Estimates, from a fitted model

# ML-estimated bandgap [eV]; ML-estimated thermal conductivity κ [W/(m K)]; ML-estimated optical dielectric constant; ML-estimated Debye temperature Θ_D [K]
Fe0.98Cd0.02AsS: 0.14 10 21 569
Ag1.2K0.8Se: 1.35 0.68 6.1 185
ScCuCa0.0145Ba0.0355O2: 3.90 4.8 4.9 447
Gd0.94Sm0.06N: 1.34 5.1 10 426
TiZn6Sb2IN3: 1.07 2.3 10 267
Mn0.01OZn0.99: 3.31 30 3.8 422
InSnAsTe0.97S0.03: 0.28 1.5 16 182
CsLaGeSe0.8S3.2: 3.22 0.8 4.8 188
Ba3Al2TeO9: 4.02 2.8 3.6 464
Ag3EuSb3S7: 1.45 0.42 9 198
Al0.91In0.09P: 2.47 19 7.5 486
Ba5Hg(In2Te5)3: 1.25 0.41 7.8 151
SnSbTe: 0.33 3.5 48 193
Sb2S1.39Se1.61: 1.34 1.0 14 188
RbCu2YBr2O3: 2.06 2.3 3.7 215
EuAg2Se2: 1.39 0.8 9 179
MgAlInS4: 3.28 1.7 4.9 321
Zn3.86Mg0.14Se4: 2.73 8 5.9 274
KEuAsO4: 2.64 3.3 3.3 316
KV4Na11O16: 3.65 2.0 2.8 411
NaInS0.39Se1.61: 2.62 1.1 6.0 230
SrSnZnO4: 3.75 2.7 3.6 410
CoCdTe2: 0.90 2.5 10 175
Ba2YbBr7: 3.40 0.68 3.3 154